* Ac5Ir2O12 in P23: ML-HSE06 electronic permittivity 5.62
* monoclinic AgVF6 in C2/m: ML-HSE06 electronic permittivity 3.20
* orthorhombic In5Sb3Te3 in Pmm2: ML-r2SCAN electronic permittivity by r2SCAN 11.6
* YAlGeO5 in Pbam: ML-r2SCAN electronic permittivity 3.62
* triclinic La3LuO6 in P-1: ML-r2SCAN electronic permittivity 4.04
* orthorhombic As (arsenic) in Cmc2_1: ML-HSEsol electronic permittivity 10.5
* monoclinic C11H15N5O6 in P2_1: ML-HSE06 electronic permittivity 2.66
* monoclinic Sn4TeS3 in Pm: ML-HSE06 electronic permittivity 14.1
* rhombohedral GaO (gallium(II) oxide) in R3m: ML-r2SCAN and r2SCAN+rVV10 electronic permittivity 4.50
* orthorhombic K3Gd2InTe6 in Fmm2: ML-HSE06 electronic permittivity 6.10
* cubic Hf7TcO16 in Fm-3m: ML-r2SCAN and HSE06 electronic permittivity 4.81
* monoclinic K2HfO3 in Pm: ML-r2SCAN electronic permittivity 3.07